## Ti3N4 (space group P63/m)
ML-r²SCAN results
hole polaron mass: 0.94 m_e